Estimates, from a fitted model

# ML-estimated band gap [eV]
CaI1.7Br0.3 is 5.76
KBiS1.8O0.2 is 1.30
Sr0.05Ba0.95Al2O4 is 6.51
K4Cu3Bi9Se17 is 0.52
CsPbBr1.71Cl1.29 is 2.56
Ni0.61Mg0.39O is 4.08
Pr1.99Eu0.01O2S is 4.23
NaCoBr4O12 is 3.11
NaSbF3.97H0.03 [Pbam, No. 55] is 5.44
SnLiBS3 is 2.44
Sr0.294Ca0.006Ba0.4Mn0.3MoO4 is 2.39
RbHTeOF4 is 5.58
Cd0.1Ga0.9Sb0.8Te0.2 is 0.84
RbMn0.15Zn1.85BBr2O3 is 5.42
PbBi0.54As1.46Te4 is 0.32
LaSm6CrIn10S27 is 1.41
CsMg2As3O10 is 5.02
Sm3Al2Ag5Se10 is 1.77
Ho2O0.05S2.95 is 2.66
SnS0.49Se0.51 is 0.96
BiScTeCl4 is 1.72
EuBi0.99La0.01Mo2O9 [Pnma, No. 62] is 3.10
Sm2HgO4 is 3.36
Yb1.3Y0.7O3 is 4.74